Within ML-DFT-r2SCAN, orthorhombic Ho₃Ag₃Zn₈ [Immm] is found to have an interband ε_2 at 3 eV of 9.2.
Within ML-DFT-r2SCAN, rhombohedral ordered Mg₀.₅Zn₀.₅NiSn [R3m] is found to have an interband ε_2 at 3 eV of 12.3.
monoclinic Ca₃Pt₃Si [C2/m] was studied in ML-DFT-r2SCAN, where its interband ε_2 at 3 eV equals 9.2.
Within ML-DFT-r2SCAN, orthorhombic MgSAl₃ [Pnma] is found to have an interband ε_2 at 3 eV of 13.7.
Within ML-DFT-r2SCAN, tetragonal SrNiGaGe₂ [I4̄m2] is found to have an interband ε_2 at 3 eV of 14.6.
Within ML-DFT-r2SCAN, orthorhombic Mg₆InAl₂ [Immm] is found to have an interband ε_2 at 3 eV of 5.65.
Within ML-DFT-r2SCAN, tetragonal Mg₁₄InZn [P4/mmm] is found to have an interband ε_2 at 3 eV of 3.13.
Within ML-DFT-r2SCAN, hexagonal Rh₆IrAs₄ [P6̄m2] is found to have an interband ε_2 at 3 eV of 16.5.
Ho2Cu2InO4Se2 [P4mm] was studied in ML-r2SCAN+rVV10, where its interband ε_2 at 3 eV equals 1.34.
Within ML-DFT-r2SCAN, LaTi5Mn4Al6IrRu [P21/m] is found to have an interband ε_2 at 3 eV of 15.5.
hexagonal Y₂Cu₂S [P6₃/mmc] was studied in ML-DFT-r2SCAN, where its interband ε_2 at 3 eV equals 6.05.
Within ML-DFT-r2SCAN, rhombohedral Zr₄CoPd₂Zn [R3̄m] is found to have an interband ε_2 at 3 eV of 11.2.